Rough figures, taken from calculations and perturbed at random

HfO₂ in Pca2₁, pair made of a carbon-for-oxygen substitution and a lanthanum-for-hafnium substitution (C_O–La_Hf); approximate HSE06; (0/−) level relative to the valence band maximum: 3.35 eV